## junction between LaY0.5Al0.5O3 and BaSn0.25Zr0.75O3 (substrate: SrZr0.5Hf0.5O3(001))
an ML model of a dielectric-dependent hybrid + SOC results
remark: this method failed a lab check
valence-band edge of LaAl0.5Y0.5O3 above that of BaZr0.75Sn0.25O3: 0.44 eV

## wurtz-stannite Ag2CdGeS4, B replacing Ge (BGe)
ML-DD-RSH-CAM results
remark: further charges may be stable
charge-state transition level (0/−1) referenced to the VBM: 0.52 eV

## Ca6Sc2Ga4O15 [P2/c, #13]
ML-DD-r2SCANH with spin-orbit coupling results
predicted band gap: 6.44 eV

## non-crystalline Al38.1Ti1.6O60.3
ML-r2SCAN+rVV10 results
remark: a learned potential made the glass
E: 162 GPa

## NbTi2Si6 [Cmcm], (103) surface
ML-r2SCAN results
surface energy γ: 1.90 J/m2

## SiB4N3 [P-43m, #215]
ML-r2SCAN results
enthalpy of formation: -0.58 eV per atom

## Ba2Ag2SeOF2 [P-1]
ML-HSE06 results
electronic part of the relative permittivity (εel): 4.34

## non-crystalline silicon-arsenic-antimony-tellurium (14 at.% Si, 30 at.% As, 15 at.% Sb and 41 at.% Te)
ML-r2SCAN+D3 results
remark: a learned potential made the glass
predicted electronic gap not counting tail states: 1.15 eV

## Ti4SiSnTe4 [P-1]
ML-r2SCAN results
plasma energy ħω_p: 1.67 eV

## Y4Ru7Ge6 [Im-3m]
ML-r2SCAN results
B0: 154 GPa

## film of P6_3/mmc C (0001) on I-42d MgGeAs2 (100)
ML-r2SCAN+rVV10 with HSE06 band edges results
remark: this method failed a lab check
n-type SBH: 0.90 eV

## Zn2P2O7 [C2/m, #12], Ru replacing Zn (RuZn)
ML-r2SCAN with HSE06 band edges results
remark: further charges may be stable
charge-state transition level (+1/0) referenced to the VBM: 2.92 eV

## Fr2MgO2 [P2_1/c, #14]
ML-r2SCAN results
hole effective mass: 7.2 m0

## amorphous calcium-titanium-zirconium-tungsten (65 at.% Ca, 19 at.% Ti, 12 at.% Zr and 4 at.% W)
ML-r2SCAN results
remark: a learned potential made the glass
mass per unit volume: 2.49 g/cm3

## Al2O3–Y3Pt interface, with 7 interfacial O atoms per nm²
ML-r2SCAN results
remark: a learned potential made the glass
unrelaxed work of adhesion: 3.06 J/m2

## LuIr4B4 (110) [P4_2/n, #86]
ML-RPBE results
ΔE_CH3* (RPBE): 0.24 eV

## TaIr contact to O-terminated diamond (001)
ML-r2SCAN with HSE06 band edges results
remark: this method failed a lab check
n-type SBH: 3.27 eV

## Sr4Li3Mg2Fe6 [P-3m1, #164]
ML-LDA results
predicted band gap: 0.00 eV

## Mg8NiAu2 [Pmm2, #25]
ML-r2SCAN results
modulus of rigidity (G): 27.3 GPa

## non-crystalline Si0.5C0.229N0.271:H (52 at.% H, 1.943 g/cc)
ML-r2SCAN+rVV10 results
remark: a learned potential made the glass
E: 67 GPa

## HfMn8AlSi [R-3m, #166]
ML-r2SCAN results
room-temperature resistivity: 114 micro-ohm cm

## Hf7MoN8 [Fm-3m, #225], migration of the N vacancy, path: the easiest
ML-r2SCAN on a learned potential's paths results
E_mig: 3.14 eV

## non-crystalline arsenic-antimony-selenium (18 at.% As, 19 at.% Sb and 63 at.% Se)
an ML model of a learned potential results
density (d): 4.74 g/cm3

## junction between Ga0.125In0.875As and Ga0.125In0.875P (substrate: InAs(001))
ML-HSE06 + SOC results
remark: this method failed a lab check
conduction-band edge of In0.875Ga0.125P above that of In0.875Ga0.125As: 0.46 eV

## Rh2Si contact to O-terminated diamond (001)
ML-r2SCAN results
interface energy: -1.08 J/m2

## non-crystalline Sr25.8W12.1O62.1
ML-r2SCAN with HSE06's shift results
remark: a learned potential made the glass; this method failed a lab check
predicted optical band gap (Tauc): 4.57 eV

## film of P-3m1 TiTe2 (0001) on Pmn2_1 Te2SO7 (010)
ML-r2SCAN+rVV10 with HSE06 band edges results
remark: this method failed a lab check
n-type SBH: 0.70 eV

## Tl4WO5 [I4/m, #87]
ML-r2SCAN results
enthalpy of formation: -1.42 eV per atom

## solid solution of iodine in copper at a temperature of 400 K
ML-r2SCAN results
ΔG_seg (bulk → GB): -1.32 eV

## Sc6TeS6 [R-3]
ML-r2SCAN results
remark: without LO-TO splitting
ω_max(Γ): 348 cm-1

## non-crystalline germanium-silicon-arsenic (5 at.% Ge, 83 at.% Si and 12 at.% As)
ML-r2SCAN+rVV10 results
remark: a learned potential made the glass
E: 90 GPa

## AgPtF6 [C2/m, #12], Pt vacancy defect (VPt)
ML-HSE06 results
remark: further charges may be stable
charge-state transition level (0/−1) referenced to the VBM: 0.95 eV